Surrogate-model predictions (not simulated directly)

- amorphous SiO2–HfO2 dielectric stack incorporating a layer of Sr–B–O with cation fractions of 75% Sr and 25% B: ML-r²SCAN (remark: a learned potential made the glass; this method failed a lab check; the HfO2 is largely crystalline) threshold shift -0.99 V
- amorphous SiO2/HfO2 with an oxide layer of 75% Ti and 25% B: ML-r²SCAN (remark: a learned potential made the glass; this method failed a lab check; the HfO2 is largely crystalline) threshold shift -0.10 V
- amorphous SiO2/HfO2 with an oxide layer of Sc, at 10.9×10¹⁴ cations/cm²: ML-r²SCAN (remark: a learned potential made the glass; this method failed a lab check; the HfO2 is largely crystalline) threshold shift -0.12 V
- amorphous SiO2–HfO2 dielectric stack incorporating a layer of Ba–Gd–O with cation fractions of 50% Ba and 50% Gd: ML-r²SCAN (remark: a learned potential made the glass; this method failed a lab check; the HfO2 is largely crystalline) threshold shift -0.97 V
- amorphous SiO2–HfO2 dielectric stack incorporating a layer of Sc–Li–O with cation fractions of 75% Sc and 25% Li: ML-r²SCAN (remark: a learned potential made the glass; this method failed a lab check; the HfO2 is largely crystalline) threshold shift -0.41 V
- amorphous SiO2–HfO2 dielectric stack incorporating a layer of Ce–Te–O with cation fractions of 50% Ce and 50% Te: ML-r²SCAN (remark: a learned potential made the glass; this method failed a lab check; the HfO2 is largely crystalline) threshold shift -0.63 V
- amorphous SiO2–HfO2 dielectric stack incorporating a layer of Ce–Sn–O with cation fractions of 75% Ce and 25% Sn: ML-r²SCAN (remark: a learned potential made the glass; this method failed a lab check; the HfO2 is largely crystalline) threshold shift -0.42 V
- amorphous SiO2–HfO2 dielectric stack incorporating a layer of W–Sn–O with cation fractions of 75% W and 25% Sn: ML-r²SCAN (remark: a learned potential made the glass; this method failed a lab check; the HfO2 is largely crystalline) threshold shift -0.25 V
- amorphous SiO2–HfO2 dielectric stack incorporating a layer of Ho–Eu–O with cation fractions of 50% Ho and 50% Eu: ML-r²SCAN (remark: a learned potential made the glass; this method failed a lab check; the HfO2 is largely crystalline) threshold shift -0.39 V
- amorphous SiO2–HfO2 dielectric stack incorporating a layer of U–Pm–O with cation fractions of 75% U and 25% Pm: ML-r²SCAN (remark: a learned potential made the glass; this method failed a lab check; the HfO2 is largely crystalline) threshold shift -0.23 V
- amorphous SiO2/HfO2 with an oxide layer of 50% Cs and 50% Nb: ML-r²SCAN (remark: a learned potential made the glass; this method failed a lab check; the HfO2 is largely crystalline) threshold shift -1.21 V
- amorphous SiO2–HfO2 dielectric stack incorporating a layer of Pr–Lu–O with cation fractions of 75% Pr and 25% Lu: ML-r²SCAN (remark: a learned potential made the glass; this method failed a lab check; the HfO2 is largely crystalline) threshold shift -0.52 V
- amorphous SiO2–HfO2 dielectric stack incorporating a layer of B–Pm–O with cation fractions of 75% B and 25% Pm: ML-r²SCAN (remark: a learned potential made the glass; this method failed a lab check; the HfO2 is largely crystalline) threshold shift -0.29 V
- amorphous SiO2/HfO2 with an oxide layer of 50% Sn and 50% Tb: ML-r²SCAN (remark: a learned potential made the glass; this method failed a lab check; the HfO2 is largely crystalline) threshold shift -0.21 V
- amorphous SiO2/HfO2 interface with 10.9×10¹⁴ cations per cm² (50% V, 50% In) added as an oxide layer: ML-r²SCAN (remark: a learned potential made the glass; this method failed a lab check; the HfO2 is largely crystalline) threshold shift -0.15 V
- amorphous SiO2/HfO2 with an oxide layer of 75% V and 25% Rb: ML-r²SCAN (remark: a learned potential made the glass; this method failed a lab check; the HfO2 is largely crystalline) threshold shift -0.89 V